Estimated by a model fitted to DFT

Compound & Theory & Remark & Work of separation [J/m²] \\
\hline
aluminum (001) coating on silicon nitride (10−10) (α-silicon nitride type) & surrogate r²SCAN+rVV10 & this method failed its lab check & 2.71 \\